Estimated by a model fitted to DFT

When Ga(100)/BeF$_2$(10$\bar{1}$0) is calculated with estimated r2SCAN+rVV10 (remark: this method failed a lab check: work of separation), the work per unit area to separate the interface into two free surfaces is 0.41 J/m^2.